ML estimates for possibly hypothetical materials (not first-principles results)

Hf3Be on an a-HfSiO4 substrate, with 2 interfacial O atoms per nm²
functional: ML-r²SCAN
remark: a learned potential made the glass; this method failed a lab check
WF_eff: 3.88 eV

Pmmn Cu3Sn(100) on P63mc AlN(10-10)
functional: ML-r2SCAN+rVV10
remark: this method failed a lab check
W_sep: 1.74 J/m2

orthorhombic As3LaZn3 (Ama2), As-site vacancy (V_As)
functional: ML-r2SCAN with HSE06 band edges
remark: further charges may be stable
E(0/−1) - E_VBM: 0.62 eV

tetragonal CsF4Ga (I4/mcm), (001) slab
functional: ML-r²SCAN
γ_surf: 0.22 J/m2

amorphous Si0.87Y0.13O0.988N0.632
functional: ML-r2SCAN+rVV10
remark: a learned potential made the glass
Young's modulus E: 130 GPa

monolayer WSSe (Se side down) on PdTe2
functional: ML-r2SCAN+rVV10
W_ad (unrelaxed): 0.29 J/m2

PbTiO3/BaxCa1−xTiO3 (x = 0.5) heterojunction, pseudomorphic on LSAT(001)
functional: an ML model of a dielectric-dependent hybrid + SOC
remark: this method failed a lab check
E_c(Ba0.5Ca0.5TiO3) - E_c(PbTiO3): 0.01 eV

RhTe2/3C-SiC (100) contact
functional: ML-r2SCAN with HSE06 band edges
remark: this method failed a lab check
Schottky barrier height for electrons: 0.34 eV

orthorhombic As2DyPt5 (F222)
functional: ML-r²SCAN
E_f: -0.68 eV per atom

Pm-3m TiRu(111) on Pnma Rb2ZnCl4(010)
functional: ML-r2SCAN+rVV10 with HSE06 band edges
remark: this method failed a lab check
Schottky barrier height for electrons: 1.40 eV

KNbO3/CaZrxTi1−xO3 (x = 0.75) heterojunction, pseudomorphic on SrHf0.5Sn0.5O3(001)
functional: an ML model of a dielectric-dependent hybrid + SOC
remark: this method failed a lab check
E_v(KNbO3) - E_v(CaZr0.75Ti0.25O3): 0.51 eV

Si0.3125Ge0.6875/GaAs0.1875P0.4375Sb0.375 on GaP(110)
functional: ML-HSE06 + SOC
remark: this method failed a lab check
E_c(GaAs0.1875P0.4375Sb0.375) - E_c(Si0.3125Ge0.6875): 0.06 eV

trigonal C2Ni3 (P-3m1)
functional: ML-r²SCAN
B_0: 243 GPa

Zn(0001) on LaGaO3(100) (orthorhombic perovskite structure)
functional: ML-r2SCAN+rVV10 with HSE06 band edges
Schottky barrier height for electrons: 1.66 eV

InTa3O8 (Cmcm)
functional: ML-r²SCAN
estimated band gap: 2.11 eV

tetragonal B4Ca15N14 (P4), neutral N-site vacancy (V_N), N-rich
functional: ML-r²SCAN
formation enthalpy: 1.45 eV

Cu2CdSnBi4 (103) [I-42m]/WS2 (0001) interface
functional: ML-r2SCAN+rVV10 with HSE06 band edges
E_v(Cu2CdSnBi4) - E_v(WS2): 0.91 eV

tetragonal InMnPtRh (I-4m2)
functional: ML-r²SCAN
Drude plasma energy ħΩ_p: 3.42 eV

SrIn23Sb7As16 (Pmm2)
functional: ML-r2SCAN+rVV10
estimated band gap: 0.00 eV

BaMg8Cd3S12 (P1), (101) surface
functional: an ML model of the study of adsorption in HSE06+D4 (starting from r2SCAN+rVV10's structures)
CO adsorption energy (HSE06+D4): -0.58 eV

Ca3Ta3MnNb6N11 (R-3m)
functional: ML-r²SCAN
modulus of rigidity: 159 GPa

trigonal Al2GaKP4Zn (P3m1), (10-11) slab, from the bulk band edges
functional: ML-HSE
ionization potential (IP): 4.61 eV

orthorhombic K20O4Ti5 (I222)
functional: ML-GGA-PBEsol
E_f: -0.57 eV per atom

hexagonal As3S4Si3W2 (P-6)
functional: ML-HSE
estimated band gap: 1.46 eV